To the reader: each result here is what a machine-learned model estimates the named functional would give, not a calculation or measurement. Some random noise has been added.

The ML-predicted r2SCAN number for the interfacial dopant segregation energy of an interface between Pd and Si(110) containing a substitutional Al atom (remark: an idealized interface) is -1.6 eV.
Result for interstitial Ru at an interface site in the amorphous Ga2O3/Si(001) stack (remark: an idealized interface; a learned potential made the glass), ML-predicted r2SCAN level, interfacial segregation energy: -0.4 eV.
The ML-predicted HSE06 result for the pair stabilization energy (energy saved by combining two neutral defects into a neutral complex) of Si (Fd-3m) with interstitial Cl sitting right next to one Ge atom in place of a host Si atom is 0.03 eV.
For the work of adhesion (energy per area to part the interface into relaxed surfaces, leaving the impurity where the energy is lower) of In(101) on Sr-ended cubic perovskite-type SrVO3(001) with 5.5e14 atoms/cm² of Cl trapped beneath the film (remark: this method has passed no lab check, and failed one on pairs that react), ML-predicted r2SCAN+rVV10 yields about 0.8 J/m2.
In ML-predicted HSE06, the incremental interstitial binding energy associated with an extra Zn atom between lattice sites bound to the vacancy-dopant cluster P2V in germanium (remark: all defects neutral) is 4.43 eV.
Entry for a substitutional Ge atom at the plane of contact between V3Sn and Si(110) (remark: an idealized interface): ML-predicted r2SCAN interfacial dopant segregation energy = -0.23 eV.
Property: interfacial segregation energy; system: the Li interstitial at the interface that Si(110) forms with ZrVSi (remark: an idealized interface); ML-predicted r2SCAN value: -0.54 eV.
